Gd2Ti3Al4In3Cu8 [P1] by ML-r2SCAN meta-GGA => estimated VBM–CBM gap 0.00 eV
Hf3MoSb [Pm-3m] by ML-r2SCAN meta-GGA => estimated VBM–CBM gap 0.00 eV
Sc2PdGe3 [P6_3/mmc] by ML-r2SCAN meta-GGA => estimated VBM–CBM gap 0.00 eV
Li8La5Mg2Bi5 [P-62m] by ML-r2SCAN meta-GGA => estimated VBM–CBM gap 0.00 eV
MgMnF4 [Cmmm] by ML-r2SCAN+U => estimated VBM–CBM gap 4.17 eV
Cs3Y2ScSe3S3 [Cm] by ML-r2SCANh => estimated VBM–CBM gap 2.70 eV
BaSrCdCuAg8 [Cm] by ML-DFT (PBEsol) => estimated VBM–CBM gap 0.00 eV
ZrGe6PbO10 [Cc] by ML-r2SCAN+U+rVV10 => estimated VBM–CBM gap 2.68 eV
BaY9In2 [I4_1/amd] by ML-r2SCAN meta-GGA => estimated VBM–CBM gap 0.00 eV
Sc3ZnCu8Pd8 [P4/mmm] by ML-r2SCAN meta-GGA => estimated VBM–CBM gap 0.00 eV
LiTh7MnW7O37 [P2_1] by ML-r2SCAN+U => estimated VBM–CBM gap 1.62 eV
Ca2Re3ZnSi4 [P3] by ML-r2SCAN meta-GGA => estimated VBM–CBM gap 0.00 eV
ScSiIr2 [P-31m] by ML-r2SCAN meta-GGA => estimated VBM–CBM gap 0.00 eV
CaPt4In8 [I4/mmm] by ML-r2SCAN meta-GGA => estimated VBM–CBM gap 0.00 eV
La2CrFe3Ag2O13 [R3m] by ML-r2SCAN meta-GGA => estimated VBM–CBM gap 0.00 eV
La8Ti3Fe6Co16Rh5 [I-4] by ML-r2SCAN meta-GGA => estimated VBM–CBM gap 0.00 eV
LaMgInTe3 [Cmcm] by ML-r2SCAN+rVV10 => estimated VBM–CBM gap 1.48 eV
Li3Lu2Ti3Al3Mo3O24 [P-1] by ML-r2SCAN+U => estimated VBM–CBM gap 2.87 eV
Sc3Co6P5 [Pmmn] by ML-r2SCAN meta-GGA => estimated VBM–CBM gap 0.00 eV
CaAl2Te2 [R-3m] by ML-r2SCAN+rVV10 => estimated VBM–CBM gap 0.36 eV
V3GaIr8 [P-6m2] by ML-r2SCAN meta-GGA => estimated VBM–CBM gap 0.00 eV
GeHfO4 [P3121] by ML-TASK => estimated VBM–CBM gap 6.42 eV
Ga2Fe3Si15Ni3Ge [P2_1/m] by ML-r2SCAN meta-GGA => estimated VBM–CBM gap 0.00 eV
CsHg2AlS4 [I222] by ML-r2SCAN+rVV10 => estimated VBM–CBM gap 2.33 eV
Y2Fe2Ni2Sn3Ge [I-4m2] by ML-r2SCAN meta-GGA => estimated VBM–CBM gap 0.00 eV
Ti4Si2N3 [Fddd] by ML-r2SCAN meta-GGA => estimated VBM–CBM gap 0.00 eV
BeMo6O12 [R-3] by ML-r2SCAN meta-GGA => estimated VBM–CBM gap 1.41 eV
Sc2Mg2PtCuZn2 [P-4m2] by ML-r2SCAN meta-GGA => estimated VBM–CBM gap 0.00 eV
Rb2GeSi [I-4c2] by ML-r2SCAN meta-GGA => estimated VBM–CBM gap 1.44 eV
Ga6SnClO13F3 [Cm] by ML-optB86b-vdW => estimated VBM–CBM gap 1.33 eV
Li3AlF6 [P21/c] by ML-r2SCAN+rVV10 => estimated VBM–CBM gap 7.71 eV
BaPd2Ge [P63/mmc] by ML-r2SCAN meta-GGA => estimated VBM–CBM gap 0.00 eV